Machine-learning estimates, not calculations

Crystal  Method  Separation work [J/m²]
Cu3Al(021)/WTe2(001)  ML-r²SCAN+rVV10  0.8
As(0001)/VNi3(101)  ML-r²SCAN+rVV10  3.1